Calculated results with some random noise added

Within approximate HSE06 hybrid DFT, Al on Zr's site next to Mg on Zr's site in monoclinic ZrO2 (space group P21/c) (remark: the host may rearrange around Al_Zr–Mg_Zr(-1)) is found to have a transition level ε(-/3-) measured from the VBM of 2.14 eV.